## melt-quenched amorphous Ga0.24Si0.06Se0.55S0.15
an ML model of a learned potential results
density: 3.93 g/cm³

## melt-quenched amorphous La0.58Si0.27Al0.15O1.64
an ML model of a learned potential results
density: 4.97 g/cm³